Ca2Pd2InSn3 (Cm)
functional: ML-r2SCAN
interband contribution to ε2 at 3 eV: 13.0

monoclinic calcium indium antimonide (Ca₂In₆Sb) (C2/m, no. 12)
functional: ML-r2SCAN
largest principal value of ωp: 5.32 eV

monoclinic aluminum vanadium cobalt fluoride (AlVCoF₁₂) (C2/c, no. 15)
functional: ML-r2SCAN+U+rVV10
phonon contribution to the Helmholtz free energy (T = 50 K): 65.2 meV atom⁻¹

rhombohedral scandium thallium oxide (ScTlO₃) (R3̄, no. 148), (101̄4) surface plane
functional: ML-r2SCAN
estimated electronic band gap of the surface: 1.69 eV